Estimated by a model fitted to DFT

formula; symmetry; case; functional; result
θ-Al2O3; -; substitutional P on the Al sublattice diffusing with a Al vacancy with charge -1; ML-r2SCAN; hopping barrier for long-range diffusion 3.59 eV
CaF2; Fm-3m; vacancy-mediated Zr_Ca (V_Ca partner) carrying total charge -2, fluorite-type; estimated r2SCAN; migration barrier 2.37 eV